Estimates for ideal, clean interfaces

formula; theory; work of separation W_sep [J/m2]
TmMg(100) deposited on Cu3Au(111); ML-r2SCAN+rVV10; 2.95
F-43m NiMnSb(110) on P4/nmm PaAs2(001); ML-r2SCAN+rVV10; 1.76